Rough figures, taken from calculations and perturbed at random

| crystal | space group | case | method | result |
|---|---|---|---|---|
| titanium(IV) oxide | #141 | sulfur hopping between interstitial positions, anatase, q=+2 | approximate HSE06 | migration barrier (in all three dimensions) 0.7 eV |
| hafnium(IV) oxide | #29 | migration of the S_O–V_O pair, polar orthorhombic, q=+2 | approximate r²SCAN | migration barrier (along [0 0 1]) 1.88 eV |